{"compound": "C2/m Al2O3(100) on Pca21 CoAsS(010)", "method": "ML-r2SCAN+rVV10 with HSE06 band edges", "valence offset (film less substrate) [eV]": -1.5}
{"compound": "monoclinic Cd₂SnI₄F₂", "space_group": "#15", "system": "Va_F× defect, F-rich limit", "method": "ML-r²SCAN", "defect formation energy [eV]": 4.4}